ML-r2SCAN with HSE06 band edges gives the Ni3Si/H-terminated diamond(001) metal-semiconductor junction (remark: this method failed a lab check) a Schottky barrier Φn of 4.9 eV.
ML-r2SCAN with HSE06 band edges gives Hf5Ga3 on CdSe(000-1) (remark: this method failed a lab check) a Schottky barrier Φn of 0.0 eV.
ML-r2SCAN with HSE06 band edges predicts that OsO2 on AlN(0001) (remark: this method failed a lab check) has a Schottky barrier Φn of 3.8 eV.
ML-r2SCAN with HSE06 band edges gives the NiSi/AlGaN2(10-10) metal-semiconductor junction (remark: this method failed a lab check) a Schottky barrier Φn of 1.6 eV.